Neural-network predictions for known or invented materials (not calculations).

When Ca2LaAu6 (P6/mmm, hexagonal) is calculated with ML-r2SCAN, the plasma frequency is 4.81 eV.
We ran ML-r2SCAN on ordered CaCu2Ge0.5Si0.5 (P-3m1, trigonal) and found that its plasma frequency is 5.28 eV.
We ran ML-r2SCAN on MnAl4Ga3Co5Pd3 (R3m, rhombohedral) and found that its plasma frequency is 4.30 eV.
We ran ML-r2SCAN on Y6CoSe2 (P-62m) and found that its plasma frequency is 1.80 eV.